Predictions of a model fitted to DFT for possibly hypothetical materials (not simulated directly):

With ML-r²SCAN, we obtain for NbFrO3 (space group P21/c) (at 300 K) a lattice contribution to thermal conductivity in the isotopically pure limit of 1.0 W m-1 K-1.